formula	space group	method	resistivity × MFP along the best axis [×10⁻¹⁶ Ω m²]
Mg3Au5	Cmmm	ML-DFT-r2SCAN	10.7
Pd4AlP	Pnma	ML-DFT-r2SCAN	27.5